Al3Ti2 in P4/m, No. 83 by ML-DFT (r2SCAN) (remark: probably metallic, and in good metals electrons carry most of the heat) -> minimum lattice thermal conductivity 1.55 W/mK